Calculated results with some random noise added

| Formula | Space group | Case | Method | Remark | Result |
|---|---|---|---|---|---|
| hexagonal BN | - | carbon–aluminum defect pair (C$_\text{B}$–Al$_\text{B}$) | approximate HSE06 | - | transition level ε(0/-1) measured from the VBM 4.81 eV |
| 2H-AlN | - | vacancy–germanium defect pair (V$_\text{N}$–Ge$_\text{Al}$) | approximate HSE06 | a lower state of Ge_Al–v_N(-3) may be missing | E$_{b}$ for Ge$_\text{Al}$ (q = -1) + V$_\text{N}$ (q = -2) -> (Ge$_\text{Al}$-V$_\text{N}$) (q = -3) (positive means attraction) 3 eV |
| monoclinic HfZrO$_{4}$ | Pc | bromine diffusing interstitially, ordered ferroelectric, 1- charge state | approximate r2SCAN | In r2SCAN a form with the displaced host atom further from the guest, or the host further rearranged, lies up to 0.6 eV below the lowest compact form | migration energy barrier along the [1 0 0] direction 1.08 eV |
| baddeleyite-type HfO$_{2}$ | - | magnesium–barium defect pair (Mg$_\text{Hf}$–Ba$_\text{Hf}$) | approximate HSE06 | - | E$_{b}$ for Ba$_\text{Hf}$ (q = -2) + Mg$_\text{Hf}$ (q = -2) -> (Ba$_\text{Hf}$-Mg$_\text{Hf}$) (q = -4) (positive means attraction) -0.63 eV |
| zinc-blende CdTe | F-43m | Na on Cd's site next to P on Te's site | approximate HSE06 | the host may rearrange around Na_Cd–P_Te(+2); the host may rearrange around Na_Cd–P_Te(0); a lower state of Na_Cd–P_Te(0) may be missing | transition level ε(+2/0) measured from the VBM 0.12 eV |
| 2H-WS2 | P63/mmc | N on S's site next to a vacancy of W | approximate HSE06 | - | E$_{b}$ for N$_\text{S}$ (q = 0) + V$_\text{W}$ (q = 0) -> (N$_\text{S}$-V$_\text{W}$) (q = 0) (positive means attraction) 0.03 eV |
| diamond cubic Si | - | indium–gold defect pair (In$_\text{Si}$–Au$_\text{Si}$) | approximate HSE06 | - | E$_{b}$ for Au$_\text{Si}$ (q = 0) + In$_\text{Si}$ (q = -1) -> (Au$_\text{Si}$-In$_\text{Si}$) (q = -1) (positive means attraction) 1.08 eV |
| monoclinic ZrO$_{2}$ | P2$_{1}$/c | carbon–aluminum defect pair (C$_\text{O}$–Al$_\text{Zr}$) | approximate HSE06 | the host may rearrange around Al_Zr–C_O(+5); Al_Zr–C_O(+5) may not be converged | transition level ε(+5/+3) measured from the VBM 1.88 eV |